Properties predicted by machine learning for materials that may not exist (not first-principles results)

formula & method & remark & work of separation [J m⁻²] \\
\hline
CuTiP$_{2}$Se$_{6}$ in bilayer form & ML-r2SCAN+rVV10 & this method failed a lab check & 0.280 \\
HgO in bilayer form & ML-r2SCAN+rVV10 & this method failed a lab check & 0.451 \\